formula	theory	remark	Schottky barrier Φn [eV]
Cr5B3(112)/CdCl2(0001) contact	ML-r²SCAN+rVV10 with HSE06 band edges	this method failed a lab check	0.40
Nb3B4(001)/ZnSiO3(100) contact	ML-r²SCAN+rVV10 with HSE06 band edges	this method failed a lab check	0.88
Pm-3m ZrRh3(110) on F-43m AlSb(110)	ML-r²SCAN+rVV10 with HSE06 band edges	this method failed a lab check	1.04
HfB2(10-11)/HfSe3(001) contact	ML-r²SCAN+rVV10 with HSE06 band edges	this method failed a lab check	0.12
Mo2N(001)/Zn2V2O7(110) contact	ML-r²SCAN+rVV10 with HSE06 band edges	this method failed a lab check	0.34
IrO2(110)/KYS2(10-11) contact	ML-r²SCAN+rVV10 with HSE06 band edges	this method failed a lab check	2.05
AuSn4(001)/CaMg2N2(10-11) contact	ML-r²SCAN+rVV10 with HSE06 band edges	this method failed a lab check	2.11
Pm-3m LaZn(110) on I4/mmm Sr4As2O(001)	ML-r²SCAN+rVV10 with HSE06 band edges	this method failed a lab check	0.14
Cr3C(010)/Mg2GeO4(111) contact	ML-r²SCAN+rVV10 with HSE06 band edges	this method failed a lab check	0.87
Sr2Nb5O9(001)/CaP(10-10) contact	ML-r²SCAN+rVV10 with HSE06 band edges	this method failed a lab check	0.50
Pt2B(0001)/AlN(10-10) contact, coincidence cell 2	ML-r²SCAN+rVV10 with HSE06 band edges	this method failed a lab check	3.27
Ta2Te3(20-1)/CdCl2(0001) contact	ML-r²SCAN+rVV10 with HSE06 band edges	this method failed a lab check	0.91
MoN(10-11)/GaF3(0001) contact, coincidence cell 3	ML-r²SCAN+rVV10 with HSE06 band edges	this method failed a lab check	1.43
W2B(101)/cubic CdSe(110) contact	ML-r²SCAN+rVV10 with HSE06 band edges	this method failed a lab check	-0.24
Sb2Te(0001)/Cu2HgSiS4(010) contact	ML-r²SCAN+rVV10 with HSE06 band edges	this method failed a lab check	0.44
ZrB12(110)/SiO2(100) (P4_12_12) contact, coincidence cell 4	ML-r²SCAN+rVV10 with HSE06 band edges	this method failed a lab check	3.14
NbSe2(0001)/CdTe(110) contact	ML-r²SCAN+rVV10 with HSE06 band edges	this method failed a lab check	1.07
I4/mmm VNi3(112) on Fm-3m SrTe(100)	ML-r²SCAN+rVV10 with HSE06 band edges	this method failed a lab check	0.42
LiGa(100)/In4Se3(010) contact	ML-r²SCAN+rVV10 with HSE06 band edges	this method failed a lab check	0.06
R-3m Sb(0001) on R-3 Y6WO12(10-11)	ML-r²SCAN+rVV10 with HSE06 band edges	this method failed a lab check	0.72
ScPt(110)/Bi2GeTe4(0001) contact	ML-r²SCAN+rVV10 with HSE06 band edges	this method failed a lab check	-0.46
Im-3m Ta(100) on Fd-3m MgRh2O4(111)	ML-r²SCAN+rVV10 with HSE06 band edges	this method failed a lab check	0.92
HoRh(110)/RbCl(110) contact, coincidence cell 4	ML-r²SCAN+rVV10 with HSE06 band edges	this method failed a lab check; 4f levels left out	1.06
SrHg(100)/orthorhombic BaTiO3(010) contact	ML-r²SCAN+rVV10 with HSE06 band edges	this method failed a lab check	0.13
Hf3Si2(100)/monoclinic Al2O3(100) contact	ML-r²SCAN+rVV10 with HSE06 band edges	this method failed a lab check	1.44
Im-3m Ta(100) on Pnna SnWO4(110)	ML-r²SCAN+rVV10 with HSE06 band edges	this method failed a lab check	0.14
1T'-MoTe2(001)/Ga4GeO8(001) contact	ML-r²SCAN+rVV10 with HSE06 band edges	this method failed a lab check	0.27
Ag3Sn(100)/ZnO(10-10) contact	ML-r²SCAN+rVV10 with HSE06 band edges	this method failed a lab check	0.14
PtSe2(0001)/Bi2Se3O10(100) contact	ML-r²SCAN+rVV10 with HSE06 band edges	this method failed a lab check	0.91
Zr(0001)/Sr4P2O(001) contact	ML-r²SCAN+rVV10 with HSE06 band edges	this method failed a lab check	-0.03
Ru2Si(010)/HgCdO2(11-1) contact	ML-r²SCAN+rVV10 with HSE06 band edges	this method failed a lab check	-0.01
Al(111)/Sr2ZnN2(001) contact	ML-r²SCAN+rVV10 with HSE06 band edges	this method failed a lab check	0.63